## BaV₂F₈ (C2/m)
ML-r²SCAN+U results
average electron effective mass: 26.0 m₀

## Cu₃SnO₄ (C2/m)
ML-r²SCAN+rVV10 results
average electron effective mass: 1.51 m₀

## Sr3Hg2O4I2 (I4/mmm)
ML-r²SCAN+rVV10 results
average electron effective mass: 0.40 m₀

## K₇Bi₂Sb₃P₄O₂₁ (C2/c)
ML-r2SCAN meta-GGA results
average electron effective mass: 1.92 m₀

## BaGeV₂O₈ (C2/m)
ML-r2SCAN meta-GGA results
average electron effective mass: 3.2 m₀

## Rb₂TiTe₃ (P2₁/c)
ML-r²SCAN+rVV10 results
average electron effective mass: 2.22 m₀

## CaGaO₂I (Cmcm)
ML-r2SCAN meta-GGA results
average electron effective mass: 0.36 m₀

## C₉H₁₇RaN₆ (P1̄)
ML-r²SCAN+rVV10 results
average electron effective mass: 3.5 m₀

## tin(II) bromide iodide (SnIBr) (Pnma)
ML-r²SCAN+rVV10 results
average electron effective mass: 0.49 m₀

## Gd₃WO₆(BO₃) (P6₃)
ML-r2SCAN meta-GGA results
average electron effective mass: 3.8 m₀

## Sr₉Nb₂O(CCl₂)Cl₈ (P1̄)
ML-r2SCAN meta-GGA results
average electron effective mass: 2.60 m₀

## PuTiO₄ (I4₁/amd)
ML-r2SCAN meta-GGA results
average electron effective mass: 12.0 m₀

## InBiSe₃ (P2₁2₁2₁)
ML-r²SCAN+rVV10 results
average electron effective mass: 0.43 m₀

## Ce2NHCl2 (Ibam)
ML-r2SCAN meta-GGA results
average electron effective mass: 2.50 m₀

## Na6CdF8 (Fm-3m)
ML-r2SCAN meta-GGA results
average electron effective mass: 0.63 m₀

## LiTlRuO₄ (Imma)
ML-r2SCAN meta-GGA results
average electron effective mass: 1.51 m₀